Ag2 O12 Sb4 Sr1 [No. 125], evaluated at temperature T = 300 K by ML-r2SCAN -> isotopically pure lattice thermal conductivity 2.35 W/(m K)
Na1 P1 S2 Sc2 [No. 166], evaluated at temperature T = 300 K by ML-r2SCAN+rVV10 -> isotopically pure lattice thermal conductivity 7.0 W/(m K)
InAlS3 [Cmc21], at 300 K by ML-r2SCAN+rVV10 -> isotopically pure lattice thermal conductivity 5.3 W/(m K)
Sr2AlGeP [P21/m] by ML-r2SCAN+rVV10 -> mean lattice thermal conductivity with one isotope of each element at 300 K by the Boltzmann equation in r2SCAN 2.69 W/(m K)
Cu2 S7 W1 [No. 8] by ML-r2SCAN+rVV10 -> mean lattice thermal conductivity with one isotope of each element at 300 K by the Boltzmann equation in r2SCAN 2.43 W/(m K)
As3 Dy7 Se6 [No. 162], evaluated at temperature T = 300 K by ML-r2SCAN -> isotopically pure lattice thermal conductivity 3.7 W/(m K)
CaY2MgAg2F12 [P-1], at 300 K by ML-r2SCAN -> isotopically pure lattice thermal conductivity 1.38 W/(m K)
YZnSiAs3 [I-42d], at 300 K by ML-r2SCAN+rVV10 -> isotopically pure lattice thermal conductivity 1.85 W/(m K)